# ML estimates for known or invented materials (not first-principles results)

U3Co2Ge7 (Cmmm), (010) surface by ML-DFT (r2SCAN) → vacuum work function 4.23 eV
GaIrYbGe(021) (#62) by ML-DFT (r2SCAN) → vacuum work function 3.64 eV
CuCoFe2(102) (#51) by ML-DFT (r2SCAN) → vacuum work function 4.58 eV
Sn3Y7C2(116) (#139) by ML-DFT (r2SCAN) → vacuum work function 3.14 eV